These calculated values have been blurred a little, so none is exact

Calculations on Sc_Zn bound to a nearest-neighbour Zn vacancy [-1] in ZnSe (zinc-blende) with approximate r2SCAN yield a migration energy (in all three dimensions) of 1.06 eV.

Calculations on the +2 state of S_O + V_O complex in bixbyite Y2O3 with approximate r2SCAN yield a migration barrier (in all three dimensions) of 2.73 eV.